Approximate values: calculated results with some random noise added.

The approximate r2SCAN+rVV10 with HSE06 band edges value of the conduction band lineup (film measured from the substrate) for BaZnOS (010)/ZnSb (001) is about 0.01 eV.
[approximate r2SCAN+rVV10 with HSE06 band edges] The conduction band lineup (top layer measured from the bottom layer) for WS2 on WSe2 is 0.1 eV.
The metastable (4+/3+) CTL above the VBM for a vacancy–N defect pair (VO–NO) in argutite (germanium dioxide) (remark: N_O–v_O(+4) may not be converged), according to approximate HSE06, is 0.14 eV.
Going by approximate HSE06+SOC, the valence band lineup (first layer measured from the second layer) for the InGaP (In content 75%)/InP heterojunction on a (001) InP substrate should be about 0.08 eV.
What does approximate r2SCAN give for the ΔE relative to the closest pair (lowest found, q = +2, d = 4.5 Å) of a P–F defect pair (PN–FN) in gallium nitride (GaN)? about 0.03 eV.
Checked the approximate r2SCAN segregation energy from bulk InP for Be replacing Al or In at the interface of In0.5Al0.5As grown on InP(001) (0.72×10¹⁴/cm²) and got about 0.0 eV.
According to approximate r2SCAN, the partition energy ΔE (in Si − in Si0.75Ge0.25) for Na as an interstitial at the interface of Si on Si0.75Ge0.25(001) (1.66×10¹⁴ per cm²) (remark: the alloy is an ordered stand-in) equals about 0.13 eV.
The conduction band lineup (top layer measured from the bottom layer) obtained with approximate r2SCAN+rVV10 with HSE06 band edges for BiOCl on WS2 is -0.9 eV.
Going by approximate HSE06, the segregation energy from bulk In0.5Al0.5As for Sn in place of Al or In at the interface of In0.5Al0.5As on InP(001) (1.43×10¹⁴ per cm²) should be -0.01 eV.
As for a Σ13(320) grain boundary in W with its roomy atom taken out and its tight atom taken out, the segregation energy per defect with approximate r2SCAN (Ansatz, on a learned potential's structure, mesh ang: 32) comes out at about -2.1 eV.
The value we adopt for the approximate HSE06+SOC segregation energy E_seg from the bulk of the B-for-Si substitution at plane 3, site 1 (4-fold coordinated by Si) in a-Ti0.50Si0.50-on-Si contact sample 14 is -0.48 eV.
